Values estimated by a neural network for materials that may not exist (not simulated directly):

ML-r2SCAN+rVV10 with HSE06 band edges gives Cl on Se's site in MgHgSe2 (I-42d) (in the growth that favours it most) (remark: further charges may be stable) a defect formation enthalpy with the Fermi energy at midgap of 0.24 eV.

ML-DFT-HSE06 gives Ge2B2Mo2S11 (P2) a high-frequency relative permittivity of 6.76.

ML-r2SCAN+rVV10 with HSE06 band edges gives a tin(100)/antifluorite-structured sodium oxide (111) stack an electron injection barrier of 2.13 eV.

ML-r2SCAN with HSE06 band edges predicts that nickel arsenide/boron phosphide (110) (remark: this method failed a lab check) has an electron injection barrier of 1.28 eV.

ML-DFT-HSE06 gives gallium-arsenic-tellurium-selenium glass (18 at.% Ga, 32 at.% As, 12 at.% Te and 38 at.% Se) (remark: a learned potential made the glass) an estimated bandgap energy with band tails omitted of 1.86 eV.

ML-DFT-r2SCAN predicts that Sc2TiZn4Co4Cu4Re (C2) has a shear modulus μ of 57 GPa.

ML-DFT-HSE06 predicts that CrGaS3 (P1) has an estimated band gap E_g of 2.26 eV.

ML-DFT-r2SCAN predicts that triclinic KSb7Ti6O24 (P1) has a CBM effective mass of 6.6 mₑ.

ML-DFT-HSE06 gives tetragonal ZnNa4SeClF3 (P-4) an estimated band gap E_g of 3.39 eV.

ML-r2SCAN+rVV10 predicts that Al(001) on TiC(001) (rock salt structure) (remark: this method failed a lab check) has an ideal work of separation (W_sep) of 2.18 J m-2.

ML-HSE06 with spin–orbit coupling predicts that the junction between In0.25Al0.5625Ga0.1875P and In0.4375Al0.1875Ga0.375As, pseudomorphic on GaAs0.8125P0.1875(001) (remark: this method failed a lab check) has a valence band offset of In0.25Al0.5625Ga0.1875P with respect to In0.4375Al0.1875Ga0.375As of -0.86 eV.

ML-r2SCAN+rVV10 predicts that a tetragonal niobium phosphide (001)/tetragonal titanium diantimonide (110) stack (remark: this method failed a lab check) has a separation work of 3.29 J m-2.

ML-r2SCAN with HSE06's shift gives La26.8Al13.2O60 glass (remark: a learned potential made the glass; this method failed a lab check) an estimated Tauc optical gap of 5.33 eV.

ML-DFT-r2SCAN gives orthorhombic Sn3MnTc2 (Cmmm) an estimated band gap E_g of 0.00 eV.

ML-HSE06 on a learned potential's paths gives Ca vacancy (Vac(Ca)) diffusion in orthorhombic V2Ca3O8 (Cmce) (ion charge: 2, path: the easiest) a barrier height for migration of 1.08 eV.

ML-DFT-r2SCAN predicts that a neutral O vacancy in Ca2SiO4 (Pnma) (O-rich) has a ΔE_f of 6.33 eV.

ML-r2SCAN on a learned potential's paths predicts that Al vacancy (V(Al)) diffusion in cubic Al3La (Pm-3m) (path: the easiest) has a barrier height for migration of 0.77 eV.

ML-DFT-r2SCAN predicts that tantalum-silicon-boron glass (13 at.% Ta, 69 at.% Si and 18 at.% B) (remark: a learned potential made the glass) has a material density of 5.71 g/cm^3.

ML-r2SCAN with hybrid band edges gives amorphous Al0.8P0.2O1.7 on GaN (remark: a learned potential made the glass; this method failed a lab check) a conduction band offset of Al0.8P0.2O1.7 with respect to GaN of 3.36 eV.

ML-r2SCAN+rVV10 with HSE06 band edges predicts that a nickel monoaluminide (110)/gallium oxide (100) (β-gallia type) stack has an electron injection barrier of 0.29 eV.

ML-DFT-r2SCAN gives aluminum containing dissolved arsenic at 850 kelvin a GB segregation free energy of -0.46 eV.

ML-DFT-r2SCAN gives orthorhombic ZnPt2Hf2 (Immm) an intraband plasma frequency of 4.48 eV.

ML-DD-RSH-CAM gives Se vacancy in SrBiAgSe2O (Cmcm) (remark: further charges may be stable) a (+/0) charge transition level above the VBM of 1.03 eV.

ML-r2SCAN and r2SCAN+rVV10 predicts that gruzdevite (Hg3Cu6Sb4S12) has a low-frequency dielectric constant of 17.8.

ML-DFT-r2SCAN predicts that cobalt-gallium-boron glass (52 at.% Co, 6 at.% Ga and 42 at.% B) (remark: a learned potential made the glass) has a material density of 7.57 g/cm^3.

ML-r2SCAN with HSE06 band edges predicts that Sc3FeC4/gallium nitride (0001) (remark: this method failed a lab check) has an electron injection barrier of 0.67 eV.

ML-DFT-HSE06 gives triclinic GeBi (P-1) an estimated band gap E_g of 0.00 eV.

ML-DFT-r2SCAN gives Y2TiO5 (P1) a high-frequency relative permittivity of 4.09.

ML-r2SCAN with HSE06 band edges predicts that NiBi2/germanium(100) (remark: this method failed a lab check) has an electron injection barrier of 0.62 eV.

ML-DD-RSH-CAM gives Ge substituting for As in tetragonal Sn2BeMgAs4 (I-4) (remark: further charges may be stable) a (0/-) charge transition level above the VBM of 0.44 eV.

ML-DFT-r2SCAN predicts that orthorhombic CaLi3B6C6 (Amm2) has an estimated band gap E_g of 0.00 eV.

ML-DFT-r2SCAN predicts that a neutral P vacancy in monoclinic Al2GaP3 (Cc) (P-rich) has a ΔE_f of 4.32 eV.